Learned estimates of DFT results for real and hypothetical materials (not first-principles results):

## glassy Hf0.54Al0.37Zr0.09O1.815
ML-r2SCAN with HSE06's shift results
remark: a learned potential made the glass; this method failed a lab check
estimated Tauc gap: 5.5 eV

## glassy Si17Te83
an ML model of a learned potential results
mass density: 5.0 g cm⁻³

## monolayer HfS2 on Cu(110)
ML-r2SCAN+rVV10 with HSE06 band edges results
remark: this method failed a lab check
Schottky barrier height for electrons: 0.3 eV

## glassy Ti0.54Ca0.46O1.54
ML-r2SCAN meta-GGA results
remark: a learned potential made the glass
ε_s: 19